# Neural-network predictions

According to ML-r²SCAN, Rb3Ni2H9Pd [Pmm2] has a valence-band hole effective mass of 2.31 m_e. According to ML-r²SCAN, Cs2Sr3MgCo2Te5 [R-3m] has a valence-band hole effective mass of 5.1 m_e.